HfAuNb14 [Cmmm]
functional: ML-r2SCAN meta-GGA
cell volume per atom: 18.0 Å^3/atom

B5H4CoSeO3P [P21/c]
functional: ML-r²SCAN+rVV10
cell volume per atom: 11.8 Å^3/atom